{"formula": "orthorhombic AlGaCo", "sg": "Fmmm", "xc": "ML-r²SCAN", "resistivity–mean free path product along the worst axis [×10⁻¹⁶ Ω m²]": 19.8}
{"formula": "Ba2BP3Pd10", "sg": "P-1", "xc": "ML-r²SCAN", "resistivity–mean free path product along the worst axis [×10⁻¹⁶ Ω m²]": 39.0}
{"formula": "triclinic DyLiRb₇B₇Se₂₃", "sg": "P-1", "xc": "ML-HSE", "linear birefringence": 0.297}
{"formula": "rhombohedral Ir₄Fe₃Ga₈Be₂La₂", "sg": "R-3m", "xc": "ML-r²SCAN", "Im(ε) at 633 nm": 19.3}